Formula	Space group	System	Functional	Remark	Result
amorphous As16Ge12Te49S23	-	-	ML-DFT-HSE06	a learned potential made the glass	predicted band gap excluding tail states 1.61 eV
Fe2Ga3Si	P-3m1, No. 164	neutral Ga vacancy, Ga-rich limit	ML-DFT-r2SCAN	-	defect formation energy 0.28 eV
Ba2Ga2SiH6	C2	Si vacancy	ML-r2SCAN with HSE06 band edges	further charges may be stable	(+1/0) thermodynamic transition level above the valence band edge 0.69 eV
Ag2BeF4	R-3, No. 148	-	ML-DFT-r2SCAN	-	optical permittivity ε_opt 2.73